Estimates from a network trained on simulations for possibly hypothetical materials (not simulated directly).

[ML-r2SCAN meta-GGA] YFeGe3 (space group P2/m): spectral extent of optical hyperbolicity = 0.000 eV
[ML-r2SCAN+rVV10] Y12Hf3CuSb18 (space group R3m): net magnetization = 0.000 μB/atom